Output of a DFT surrogate for known or invented materials (not simulated directly).

We ran ML-r2SCAN meta-GGA on the crystalline CuTc/a-HfO$_{2}$ interface, with 2 O/nm² at the interface (remark: a learned potential made the glass; this method failed a lab check) and found that its effective gate work function φ$_{m}$,eff is 4.6 eV.
When the yttrium bismuth aluminum oxide YBi$_{2}$AlO$_{6}$ in R3 (at 300 K) is calculated with ML-r2SCAN meta-GGA, the lattice contribution to thermal conductivity in the isotopically pure limit is 2.3 W m-1 K-1.
When amorphous S$_{0.76}$Ba$_{0.24}$ is calculated with ML-r²SCAN+rVV10 (remark: a learned potential made the glass), the E-modulus is 22 GPa.
When the (110) surface of BaFe2GeSe6 in P4212 is calculated with ML-r²SCAN+rVV10, the surface energy σ is 0.4 J/m^2.
When a TaS$_{2}$ contact to SnO monolayer is calculated with ML-r²SCAN+rVV10 with HSE06 band edges (remark: this method failed a lab check), the Schottky barrier Φ$_{n}$ is 3.3 eV.
We ran ML-HSE06 hybrid DFT on BaLa2Mn3O9 in P-3c1 and found that its estimated band gap is 0.0 eV.
When Y$_{2}$Zn$_{15}$Al$_{2}$ intermetallic in R$\bar{3}$m is calculated with ML-r2SCAN meta-GGA, the E$_{form}$ is -0.3 eV atom⁻¹.
When Tl4AgAs2Se4Br in R-3m is calculated with ML-r²SCAN+rVV10, the direction-averaged phonon thermal conductivity of the isotopically pure crystal at 300 K from the Boltzmann transport equation with r2SCAN is 0.31 W m-1 K-1.
When the In$_{x}$Ga$_{1-x}$As (x = 0.8125)–GaAs$_{1-x}$Sb$_{x}$ (x = 0.8125) heterointerface (substrate: Al$_{0.5}$Ga$_{0.5}$Sb(001)) is calculated with ML-HSE06+SOC (remark: this method failed a lab check), the conduction band offset (GaAs$_{0.1875}$Sb$_{0.8125}$ relative to In$_{0.8125}$Ga$_{0.1875}$As) is 0.6 eV.
When Cs2Ba9Nb6Cd3Sb6O39 in P63/mmc is calculated with ML-r2SCAN meta-GGA, the valence-band hole effective mass is 4 mₑ.
We ran ML-r2SCAN meta-GGA on a Rh$_{2}$Sn/6H-SiC(0001) Schottky contact and found that its γ$_{int}$ is 0.7 J/m^2.
When the CoSi$_{2}$(110) (Fm$\bar{3}$m)/SrF$_{2}$(111) (Fm$\bar{3}$m) interface is calculated with ML-r²SCAN+rVV10 with HSE06 band edges (remark: this method failed a lab check), the Schottky barrier Φ$_{n}$ is 3.1 eV.
We ran ML-r2SCAN meta-GGA on ordered CaSi$_{0.5}$Ge$_{0.5}$N$_{2}$ in P2$_{1}$/m and found that its direction-averaged phonon thermal conductivity of the isotopically pure crystal at 300 K from the Boltzmann transport equation with r2SCAN is 7 W m-1 K-1.
We ran ML-HSE06+SOC on the Si$_{1-x}$Ge$_{x}$ (x = 0.90625)–Si$_{1-x}$Sn$_{x}$ (x = 0.0625) heterointerface (substrate: AlP(001)) (remark: this method failed a lab check) and found that its conduction band offset (Si$_{0.9375}$Sn$_{0.0625}$ relative to Si$_{0.09375}$Ge$_{0.90625}$) is -0.4 eV.
When the PbTi$_{x}$Ge$_{1-x}$O$_{3}$ (x = 0.25)–SrZr$_{x}$Ge$_{1-x}$O$_{3}$ (x = 0.25) heterointerface (substrate: BiAlO$_{3}$(001)) is calculated with an ML model of a dielectric-dependent hybrid+SOC (remark: this method failed a lab check), the conduction band offset (SrZr$_{0.25}$Ge$_{0.75}$O$_{3}$ relative to PbTi$_{0.25}$Ge$_{0.75}$O$_{3}$) is 1.0 eV.
When a N$_{O}$ center in La$_{2}$PdSiO$_{6}$ in P$\bar{1}$ (in the growth that favours it most) is calculated with ML-r²SCAN with HSE06 band edges (remark: further charges may be stable), the midgap formation energy is 3.6 eV.